Estimated by a model fitted to DFT

| crystal | theory | remark | work of separation [J/m²] |
|---|---|---|---|
| Pm-3m LaCd(110) on P-43m Cu3VSe4(110) | ML-r2SCAN+rVV10 | this method failed a lab check: work of separation | 1.61 |
| Pnma Co$_{2}$Si(100) grown on Cmcm CaSO$_{4}$(010) | ML-r2SCAN+rVV10 | this method failed a lab check: work of separation | 0.73 |
| Ibam Ba$_{2}$ZnAs$_{2}$(010) grown on Fm$\bar{3}$m RbCl(110) | ML-r2SCAN+rVV10 | - | 0.36 |
| I4/mmm NbGa$_{3}$(001) grown on Fm$\bar{3}$m ScSb(100) | ML-r2SCAN+rVV10 | - | 1.55 |
| Fm$\bar{3}$m Co$_{2}$MnSi(111) grown on Cmcm HfTe$_{5}$(010) | ML-r2SCAN+rVV10 | - | 1.89 |
| Cmcm VB(001) grown on I4/mmm Bi$_{2}$O$_{2}$Se(101) | ML-r2SCAN+rVV10 | this method failed a lab check: work of separation | 1.68 |
| P4/mbm Nb$_{3}$B$_{2}$(110) grown on Fm$\bar{3}$m CaO(100) | ML-r2SCAN+rVV10 | this method failed a lab check: work of separation | 1.37 |
| P$\bar{3}$m1 Sc$_{2}$C(01$\bar{1}$1) grown on Pm$\bar{3}$m SrHg(100) | ML-r2SCAN+rVV10 | - | 1.51 |
| F-43m AlSb(110) on F-43m CdS(110) | ML-r2SCAN+rVV10 | - | 1.43 |
| Ca(111)/LaB$_{6}$(111) interface | ML-r2SCAN+rVV10 | this method has passed no lab check, and failed one on pairs that react | 1.63 |
| P2$_{1}$2$_{1}$2$_{1}$ GeF$_{2}$(100) grown on I$\bar{4}$2d AgAlS$_{2}$(110) | ML-r2SCAN+rVV10 | - | 0.41 |
| Al(111)/Pd$_{2}$Si(10$\bar{1}$1) interface | ML-r2SCAN+rVV10 | this method has passed no lab check, and failed one on pairs that react | 2.71 |
| Pnnm FeP$_{2}$(101) grown on Pnma LaBO$_{3}$(100) | ML-r2SCAN+rVV10 | - | 0.97 |
| P4/nmm LaCuOSe(100) grown on I$\bar{4}$2d CuInSe$_{2}$(110) | ML-r2SCAN+rVV10 | - | 0.52 |
| Pnnm Zr$_{2}$Se(010) grown on I4/mmm Pa(110) | ML-r2SCAN+rVV10 | - | 2.84 |
| Fm$\bar{3}$m Ag(100) grown on P4$_{2}$/ncm AuBr(001) | ML-r2SCAN+rVV10 | this method failed a lab check: work of separation | 0.57 |